Machine-learning estimates, not calculations

| Formula | Functional | Remark | Work of separation [J/m²] |
|---|---|---|---|
| Im-3m Cs(111) on R-3m SrSn₂As₂(0001) | ML-r2SCAN+rVV10 | - | 0.51 |
| C2/m Nb6C5(11-1) on Pnma IrGe(001) | ML-r2SCAN+rVV10 | - | 3.47 |
| Cu(001) on top of Ta-ended Ta₂AlC(0001) | ML-r2SCAN+rVV10 | this method has passed no lab check, and failed one on pairs that react | 4.62 |
| Fm-3m HfC(100) on C2/m Nb₂Se(100) | ML-r2SCAN+rVV10 | - | 2.15 |
| Pm-3n W(110) on Pm-3n Mo₃Ge(110) | ML-r2SCAN+rVV10 | - | 6.86 |
| Pm-3m LaMg(100) on Fd-3m Ti₂C(100) | ML-r2SCAN+rVV10 | - | 1.87 |
| P2₁/m Bi₂In₄S₉(100) on R3m BaTiO₃(11-20) | ML-r2SCAN+rVV10 | - | 0.72 |
| I4/m Ta₄N₅(001) on F-43m LiZnN(100) | ML-r2SCAN+rVV10 | this method failed a lab check: work of separation | 2.45 |
| Fd-3m LiGa(100) on P6₃/mmc Hf(10-10) | ML-r2SCAN+rVV10 | - | 2.53 |
| Pm-3m CoAl(110) on P-3m1 Ta₂C(0001) | ML-r2SCAN+rVV10 | - | 5.04 |
| Pnma Pt2Ge3(100) on I41/amd MoB(001) | ML-r2SCAN+rVV10 | - | 2.87 |
| P6₃/mmc InGaO₃(11-20) on I-42d AgGaS₂(101) | ML-r2SCAN+rVV10 | - | 1.14 |
| P-3m1 CaMg2As2(0001) on Pna21 CdP2(100) | ML-r2SCAN+rVV10 | - | 0.79 |
| Fm-3m Ac(110) on Fm-3m Al(100) | ML-r2SCAN+rVV10 | - | 1.66 |
| P-6m2 ZrTe(10-10) on Pnma Sr₂Ge(100) | ML-r2SCAN+rVV10 | this method failed a lab check: work of separation | 0.87 |
| Cmcm Fe₃Al₂Si₄(010) on P-3m1 CaZn₂P₂(0001) | ML-r2SCAN+rVV10 | this method failed a lab check: work of separation | 1.94 |
| K(110) on top of ZrSi₂(001) | ML-r2SCAN+rVV10 | this method has passed no lab check, and failed one on pairs that react | 0.87 |
| P-62m Pd₂Ge(11-21) on Cmcm ScSi(001) | ML-r2SCAN+rVV10 | - | 2.94 |
| Pm-3n Nb₃Sn(110) on I4₁/a CaMoO₄(001) | ML-r2SCAN+rVV10 | this method failed a lab check: work of separation | 2.33 |
| P63mc CdS(10-10) on P-421m BaS3(101) | ML-r2SCAN+rVV10 | - | 0.57 |
| Im-3m Fe(110) on Cmcm ScGe₂(010) | ML-r2SCAN+rVV10 | - | 3.45 |
| Im-3m Ta(110) on Pm-3m TmIn3(110) | ML-r2SCAN+rVV10 | - | 2.94 |
| P-3m1 Sb₂Te(0001) on Pm-3m ZrIr₃(111) | ML-r2SCAN+rVV10 | - | 2.06 |
| I4/mmm Ba₂SnO₄(001) on I-4 Cu₂ZnGeTe₄(001) | ML-r2SCAN+rVV10 | - | 0.94 |